Machine-learning estimates, not calculations

YH$_2$(110)/HfW$_2$(111) by ML-estimated r2SCAN+rVV10 → work of separation W$_{sep}$ 2.45 J/m2
P-3m1 Co2AlSi2(11-20) on Fm-3m Ag(100) by ML-estimated r2SCAN+rVV10 → work of separation W$_{sep}$ 2.26 J/m2
LaPO$_4$(010)/Pd(001) interface by ML-estimated r2SCAN+rVV10 (remark: this method failed a lab check: a work of adhesion's change between two substrates) → work of separation W$_{sep}$ 0.78 J/m2
MnSb(10$\bar{1}$0)/Ag$_2$SO$_4$(011) by ML-estimated r2SCAN+rVV10 (remark: this method failed a lab check: work of separation) → work of separation W$_{sep}$ 0.99 J/m2
Tc(10$\bar{1}$0)/Re(0001) by ML-estimated r2SCAN+rVV10 → work of separation W$_{sep}$ 5.46 J/m2
MoSi$_2$(110)/MoB(001) by ML-estimated r2SCAN+rVV10 → work of separation W$_{sep}$ 4.21 J/m2
La(111) on W-ended W2B(001) (CuAl2 structure) by ML-estimated r2SCAN+rVV10 (remark: this method has passed no lab check, and failed one on pairs that react) → work of separation W$_{sep}$ 3.19 J/m2
P63/mmc CrSb(10-10) on P4/mbm V3B2(100) by ML-estimated r2SCAN+rVV10 → work of separation W$_{sep}$ 3.71 J/m2
P63/mmc Ti2AlN(0001) on Pm-3m BaNbO3(111) by ML-estimated r2SCAN+rVV10 → work of separation W$_{sep}$ 2.86 J/m2
rhombohedral Ga$_2$O$_3$(0001)/ZnPdF$_6$(0001) by ML-estimated r2SCAN+rVV10 → work of separation W$_{sep}$ 1.77 J/m2
Rb$_2$PtS$_2$(013)/Na$_2$HgO$_2$(001) by ML-estimated r2SCAN+rVV10 → work of separation W$_{sep}$ 0.44 J/m2
FeRh(100)/TlF(001) by ML-estimated r2SCAN+rVV10 (remark: this method failed a lab check: work of separation) → work of separation W$_{sep}$ 1.32 J/m2
ScB$_{12}$(100)/ScAs(100) by ML-estimated r2SCAN+rVV10 → work of separation W$_{sep}$ 1.81 J/m2
KErTe$_2$(0001)/MgAl$_2$Se$_4$(0001) by ML-estimated r2SCAN+rVV10 → work of separation W$_{sep}$ 0.17 J/m2
P6/mmm MgB2(10-10) on R-3m GaGeTe(0001) by ML-estimated r2SCAN+rVV10 (remark: this method failed a lab check: work of separation) → work of separation W$_{sep}$ 0.74 J/m2
Fm-3m ThN(100) on P6222 NbGe2(0001) by ML-estimated r2SCAN+rVV10 → work of separation W$_{sep}$ 2.42 J/m2
RuO$_2$(110)/ThCl$_4$(001) by ML-estimated r2SCAN+rVV10 (remark: this method failed a lab check: work of separation) → work of separation W$_{sep}$ 1.05 J/m2
Au(111)/TbMg(100) by ML-estimated r2SCAN+rVV10 → work of separation W$_{sep}$ 3.22 J/m2
I4/mcm RbN3(101) on Cmcm InI(001) by ML-estimated r2SCAN+rVV10 → work of separation W$_{sep}$ 0.38 J/m2
Pd$_3$Te$_2$(021)/Pt(100) by ML-estimated r2SCAN+rVV10 → work of separation W$_{sep}$ 2.91 J/m2
Ni(111) on IrSi(011) (MnP structure) by ML-estimated r2SCAN+rVV10 (remark: this method has passed no lab check, and failed one on pairs that react) → work of separation W$_{sep}$ 3.75 J/m2
Sr(10$\bar{1}$0)/Cr(100) by ML-estimated r2SCAN+rVV10 → work of separation W$_{sep}$ 1.45 J/m2
LaPO$_4$(001)/Rh(001) interface by ML-estimated r2SCAN+rVV10 (remark: this method failed a lab check: a work of adhesion's change between two substrates) → work of separation W$_{sep}$ 1.02 J/m2
Fd-3m ZrMo2(100) on Pm-3m HoHg(100) by ML-estimated r2SCAN+rVV10 → work of separation W$_{sep}$ 3.67 J/m2
HoTl(100)/Ca$_3$AsN(100) by ML-estimated r2SCAN+rVV10 (remark: this method failed a lab check: work of separation) → work of separation W$_{sep}$ 1.69 J/m2
YCo$_5$(10$\bar{1}$0)/hexagonal C(0001) by ML-estimated r2SCAN+rVV10 → work of separation W$_{sep}$ 1.04 J/m2
Fm-3m Ni(110) on Immm K2PtS2(011) by ML-estimated r2SCAN+rVV10 (remark: this method failed a lab check: work of separation) → work of separation W$_{sep}$ 1.44 J/m2
cubic PbTiO$_3$(100)/MgBr$_2$(0001) by ML-estimated r2SCAN+rVV10 → work of separation W$_{sep}$ 0.35 J/m2
Fm-3m Fe3Al(100) on Pm-3m YPt3(100) by ML-estimated r2SCAN+rVV10 → work of separation W$_{sep}$ 5.36 J/m2
Ta$_2$Si(211)/ZrN(100) by ML-estimated r2SCAN+rVV10 → work of separation W$_{sep}$ 2.51 J/m2
ThRh$_3$(111)/CoAl$_2$O$_4$(111) by ML-estimated r2SCAN+rVV10 (remark: this method failed a lab check: work of separation) → work of separation W$_{sep}$ 2.47 J/m2
Ba(110) on Mo-ended Mo2B(001) (CuAl2 structure) by ML-estimated r2SCAN+rVV10 (remark: this method has passed no lab check, and failed one on pairs that react) → work of separation W$_{sep}$ 1.95 J/m2